formula  symmetry  method  predicted band gap [eV]
LiGaOS  Pmc21, no. 26  ML-HSE06  4.16